Values estimated by a neural network for real and hypothetical materials.

With ML-HSE06, we obtain for Sn17Se3 (Pmma) an E_f of -0.08 eV/atom.
With ML-r²SCAN+rVV10 with HSE06 band edges, we obtain for the Cu3TaTe4(100) [P-43m]/BaTiO3(010) [Amm2] interface a hole barrier from Cu3TaTe4 into BaTiO3 of 2.36 eV.
Calculations on P on N's site in Pr3YN4 (I-43m) with ML-HSE06 (remark: further charges may be stable; 4f levels left out) yield a transition level ε(0/+) measured from the VBM of 0.26 eV.
Calculations on a-Ga35Ge18Se42Te5 with an ML model of a learned potential yield a mass density (ρ) of 4.72 g/cm3.
Calculations on Fm-3m Pt(100) on Ia-3 Fe2O3(100) with ML-r²SCAN+rVV10 (remark: this method failed a lab check) yield a work of separation of 1.86 J m-2.
With ML-r²SCAN, we obtain for a dilute Cu solute in Ir (Fm-3m) an enthalpy of solution from the pure element of 0.48 eV.
With ML-r²SCAN, we obtain for Au6PdZn2 (P4_2/mnm) a bare plasma frequency ω_pl of 6.62 eV.
Calculations on SrBi3TeAs3O9 (P31c) (at 300 K) with ML-r²SCAN+rVV10 yield a lattice thermal conductivity κ_pure of isotopically pure material of 1.36 W m-1 K-1.
With ML-r²SCAN with HSE06 band edges, we obtain for 4H-SiC(000-1) with a Ti3Cu4 overlayer (remark: this method failed a lab check) a Schottky barrier height for electrons of 1.13 eV.
Calculations on MgZn4Ga (F-43m) with ML-r²SCAN yield an E_f of 0.06 eV/atom.
Calculations on CoFe12Mg7S16Te4 (P1) with ML-HSE06 yield an estimated band-gap energy of 1.78 eV.
Calculations on amorphous Ga34Al9Se20Ge37 with an ML model of a learned potential yield a mass density (ρ) of 4.69 g/cm3.
Calculations on Ga6Se(011) surface (P-1) with ML-r²SCAN yield a work function φ of 4.30 eV.
With ML-r²SCAN, we obtain for AuTi on an amorphous ZrO2 substrate (remark: a learned potential made the glass) a work of adhesion W_ad for rigid separation of 3.03 J m-2.
With ML-r²SCAN, we obtain for a-Ti0.65La0.35O1.825 (remark: a learned potential made the glass) an estimated energy gap including band tails of 3.23 eV.
Calculations on 4H-SiC with an amorphous Ge0.8In0.2O1.9 overlayer with ML-r²SCAN with hybrid band edges (remark: a learned potential made the glass; this method failed a lab check) yield an electron barrier from 4H-SiC into Ge0.8In0.2O1.9 of -0.81 eV.
Calculations on Sr9Cu2Zn4O14 (C2/m) with ML-r²SCAN and HSE06 yield a static dielectric constant of 11.9.
With ML-r²SCAN+rVV10, we obtain for Ir(001) on BN(110) (zinc blende type) (remark: this method failed a lab check) a work of separation of 2.53 J m-2.
Calculations on amorphous As69Ta31 oxide with ML-r²SCAN (remark: a learned potential made the glass) yield an energy of formation per atom of -2.21 eV/atom.
Calculations on Hf3MnMo8(001) surface (Cmmm) with ML-r²SCAN yield a specific surface energy of 2.68 J m-2.
With ML-RPBE, we obtain for the (112) surface of SrBi6Si2 (P4/mmm) a RPBE-calculated hydrogen adsorption energy ΔE_H* of 0.19 eV.
With ML-r²SCAN, we obtain for Rh4Sc2SnZn(10-11) surface (R-3m) a specific surface energy of 1.94 J m-2.
Calculations on Pt2Sr3(131) surface (C2/m) with ML-r²SCAN yield a work function φ of 2.63 eV.
Calculations on AlCd4Y5 (P4/mmm) with ML-r²SCAN yield a shear modulus of 31.7 GPa.
With ML-r²SCAN+rVV10, we obtain for Ga4Ge5Te11Se3 (P42/mnm) (remark: without LO-TO splitting) a maximum zone-center phonon frequency (no LO-TO splitting) of 263 cm-1.
Calculations on InO2Rb(110) surface (Pna2_1) with ML-r²SCAN yield an ionization potential (IP) of 3.49 eV.
With ML-r²SCAN, we obtain for YCu3O3 (P2/c) (at 300 K) a lattice thermal conductivity κ_pure of isotopically pure material of 2.70 W m-1 K-1.
Calculations on AlFe4Sb2 (I4/mcm) with ML-r²SCAN yield a shear modulus of 40.1 GPa.
With ML-r²SCAN, we obtain for AlN(0001) with a PtBi2 overlayer an interfacial energy of 2.20 J m-2.
Calculations on In(101) on matlockite-type BiOCl(001) with ML-r²SCAN+rVV10 with HSE06 band edges yield a Schottky barrier height for electrons of -0.19 eV.
Calculations on Rb2CaSnTe4 (P21/c) with ML-r²SCAN+rVV10 yield an effective mass of a hole (m*_h) of 1.17 m₀.
With ML-r²SCAN, we obtain for CGeV3(011) surface (Cmcm) a work function φ of 4.08 eV.